# A fitted model's guesses (not first-principles results)

We ran ML-r2SCAN on a V<sub>Si</sub><sup>×</sup> center in BaFe<sub>3</sub>Si<sub>3</sub> [P6<sub>3</sub>/m, no. 176] (Si-rich chemical potentials) and found that its energy of formation is 2.06 eV.
When a neutral O vacancy in Rb3AgO2 [P21/c] (O-rich) is calculated with ML-r2SCAN, the energy of formation is 3.09 eV.
When a V<sub>Se</sub><sup>×</sup> center in La<sub>3</sub>InSe<sub>2</sub> [Immm, no. 71] (Se-rich chemical potentials) is calculated with ML-r2SCAN, the energy of formation is 5.07 eV.
When a neutral O vacancy in K3V3Te2SO18 [P21/c] (O-rich) is calculated with ML-r2SCAN, the energy of formation is 1.64 eV.
We ran ML-r2SCAN on a V<sub>Ge</sub><sup>×</sup> center in Zr<sub>3</sub>Ta<sub>2</sub>Co<sub>3</sub>Sn<sub>8</sub>Ge<sub>2</sub> [R3m, no. 160] (Ge-rich chemical potentials) and found that its energy of formation is 1.48 eV.
We ran ML-r²SCAN+rVV10 on a V<sub>Te</sub><sup>×</sup> center in Sc<sub>3</sub>Te<sub>4</sub> [R-3m, no. 166] (Te-rich chemical potentials) and found that its energy of formation is 3.51 eV.
When a V<sub>Zr</sub><sup>×</sup> center in ScZrZn<sub>4</sub> [F-43m, no. 216] (Zr-rich chemical potentials) is calculated with ML-r2SCAN, the energy of formation is 2.09 eV.
When a V<sub>O</sub><sup>×</sup> center in Mn<sub>3</sub>CrPd<sub>2</sub>O<sub>12</sub> [P2<sub>1</sub>/c, no. 14] (O-rich chemical potentials) is calculated with ML-r2SCAN, the energy of formation is 1.50 eV.